Surrogate-model predictions for possibly hypothetical materials

Task: estimate the ML-r²SCAN result for Hf₂Mg₂₅CuBi₆Pt₃ in P4/mbm.
Answer: imaginary part of the interband dielectric function at 2 eV 22

Q: What does ML-r²SCAN give for AlCo₂In₂ in R-3m?
A: The imaginary part of the interband dielectric function at 2 eV is 17.

Q: What does ML-r²SCAN give for Mn₂Co₇B₃ in P6/mmm?
A: The imaginary part of the interband dielectric function at 2 eV is 22.

Task: estimate the ML-r²SCAN result for Mg₂Pd₃Sb₄ in I4/mmm.
Answer: imaginary part of the interband dielectric function at 2 eV 14

Q: What does ML-r²SCAN give for Pd₅Cu₆Au in Cmmm?
A: The imaginary part of the interband dielectric function at 2 eV is 17.

Task: estimate the ML-r²SCAN result for HfZnPt₆ in P4/mmm.
Answer: imaginary part of the interband dielectric function at 2 eV 30

Task: estimate the ML-r²SCAN result for TaIr₂Pd in I4/mmm.
Answer: imaginary part of the interband dielectric function at 2 eV 28

Q: What does ML-r²SCAN give for Mg2ZrFe3 in P4/mmm?
A: The imaginary part of the interband dielectric function at 2 eV is 18.

Task: estimate the ML-r²SCAN result for Pu₅GeSe₄ in Fm-3c.
Answer: imaginary part of the interband dielectric function at 2 eV 9

Task: estimate the ML-r²SCAN result for Hg₇Ru₅ in C2/m.
Answer: imaginary part of the interband dielectric function at 2 eV 27

Task: estimate the ML-r²SCAN result for Sc₂TiIr₅B₂ in P4/mbm.
Answer: imaginary part of the interband dielectric function at 2 eV 22

Q: What does ML-r²SCAN give for Hf₂Au₃Zn in P6₃/mmc?
A: The imaginary part of the interband dielectric function at 2 eV is 18.